Source of all values: a machine-learned model estimating the named method's output, not calculations or measurements. Some random noise has been added.

With surrogate r2SCAN+rVV10, the impurity-modified work of separation for the Pd (111)-on-Mo2C (101) interface carrying 0.64 ML of Mg (remark: this method has passed no lab check, and failed one on pairs that react) is about 3.1 J/m^2.
[surrogate DFT-r2SCAN] The film-substrate work of separation (including relaxation, with the impurity remaining on the surface where it is more stable) for a film of Y (0001) on polar orthorhombic hafnia-structured HfO2 (210) with 1.8 atoms of S per square nanometre at the interface (remark: not checked against measurements) is 2.1 J/m^2.
The interfacial work of separation that surrogate r2SCAN+rVV10 assigns to the Pd (001)/C-terminated WC (0001) stack with P at an areal density of 11.4 nm^-2 between the layers (remark: this method has passed no lab check, and failed one on pairs that react) is 3.0 J/m^2.
Our surrogate r2SCAN+rVV10 estimate of the relaxed separation energy per unit area for a film of Au (001) on ScB2 (10-11) with 4.3 atoms of O per square nanometre at the interface (remark: this method has passed no lab check, and failed one on pairs that react) is about 1.7 J/m^2.
Turning to Ru (0001) deposited over 2/3 ML of B on Zr-terminated CaZrO3 (010) (remark: this method failed a lab check: a work of adhesion's change between two substrates), the surrogate r2SCAN+rVV10 work of separation after relaxation amounts to 3.01 J/m^2.
Surrogate r2SCAN+rVV10 puts the relaxed adhesion energy (work per area to split the interface, minimized over which surface keeps the impurity) for Hf-terminated HfB2 (0001) coated with Pb (111), with 13.1 atoms of C per square nanometre at the boundary (remark: this method has passed no lab check, and failed one on pairs that react) at about 1.3 J/m^2.
Applied to Al (111) on Li2O (111) with 14.3 atoms of B per square nanometre where the two meet (remark: not checked against measurements), surrogate DFT-r2SCAN gives the work of adhesion (energy per area to part the interface into relaxed surfaces, leaving the impurity where the energy is lower) as about 1.4 J/m^2.
